{"formula": "amorphous Ta55Nb32La13 oxide", "xc": "ML-r²SCAN+rVV10", "remark": "a learned potential made the glass", "E_form [eV atom⁻¹]": -3.07}
{"formula": "glassy La20.4Al19.6O60", "xc": "ML-r²SCAN+rVV10", "remark": "a learned potential made the glass", "E_form [eV atom⁻¹]": -3.51}
{"formula": "glassy B–Si–Hf–O–N (17.2 at.% B, 16.8 at.% Si, 7 at.% Hf, 30.7 at.% O and 28.4 at.% N)", "xc": "ML-r²SCAN+rVV10", "remark": "a learned potential made the glass", "E_form [eV atom⁻¹]": -1.98}
{"formula": "amorphous Ti52Bi48 oxide", "xc": "ML-r²SCAN+rVV10", "remark": "a learned potential made the glass", "E_form [eV atom⁻¹]": -2.47}
{"formula": "amorphous Ni62B28W10", "xc": "ML-r²SCAN", "remark": "a learned potential made the glass", "E_form [eV atom⁻¹]": -0.09}
{"formula": "glassy Zn14.1Si12.2Al7.1Ti5.9O60.8", "xc": "ML-r²SCAN+rVV10", "remark": "a learned potential made the glass", "E_form [eV atom⁻¹]": -2.67}
{"formula": "glassy Al21.8Hf15.2O63", "xc": "ML-r²SCAN+rVV10", "remark": "a learned potential made the glass", "E_form [eV atom⁻¹]": -3.45}
{"formula": "glassy Al28.2Sr12.2Zr1.7O57.9", "xc": "ML-r²SCAN+rVV10", "remark": "a learned potential made the glass", "E_form [eV atom⁻¹]": -3.28}
{"formula": "glassy BCN (atomic ratio B:C:N = 34:54:12, ρ = 2.802 g/cm³)", "xc": "ML-r²SCAN+rVV10", "remark": "a learned potential made the glass", "E_form [eV atom⁻¹]": 0.21}
{"formula": "melt-quenched amorphous ZrTiHf (atomic ratio Zr:Ti:Hf = 49:27:24)", "xc": "ML-r²SCAN", "remark": "a learned potential made the glass", "E_form [eV atom⁻¹]": 0.14}
{"formula": "glassy TaCNO (atomic ratio Ta:C:N:O = 17:60:20:3, ρ = 2.433 g/cm³)", "xc": "ML-r²SCAN+rVV10", "remark": "a learned potential made the glass", "E_form [eV atom⁻¹]": -0.15}
{"formula": "melt-quenched amorphous HfZrGe (atomic ratio Hf:Zr:Ge = 53:15:32)", "xc": "ML-r²SCAN", "remark": "a learned potential made the glass", "E_form [eV atom⁻¹]": -0.45}
{"formula": "melt-quenched amorphous FeNiB (atomic ratio Fe:Ni:B = 59:31:10)", "xc": "ML-r²SCAN", "remark": "a learned potential made the glass", "E_form [eV atom⁻¹]": 0.04}
{"formula": "glassy Te19.3Si14O66.7", "xc": "ML-r²SCAN+rVV10", "remark": "a learned potential made the glass", "E_form [eV atom⁻¹]": -1.84}
{"formula": "amorphous Si61La29Mg10 oxide", "xc": "ML-r²SCAN+rVV10", "remark": "a learned potential made the glass", "E_form [eV atom⁻¹]": -3.24}
{"formula": "melt-quenched amorphous FeCoP (atomic ratio Fe:Co:P = 54:24:22)", "xc": "ML-r²SCAN", "remark": "a learned potential made the glass", "E_form [eV atom⁻¹]": -0.14}